Machine-learning estimates, not calculations

| compound | system | method | remark | result |
|---|---|---|---|---|
| wurtzite BeO | C_O-Ni_Be pair | ML-HSE06 | shallow levels aren't counted | transition level above valence band (0/-1) 4.25 eV |
| zinc-blende ZnTe | first-neighbour pair formed by the Ta-on-Zn substitution and Ge on the Zn sublattice | estimated HSE06 | shallow levels aren't counted | +3/+1 thermodynamic level (from VBM) 0.53 eV |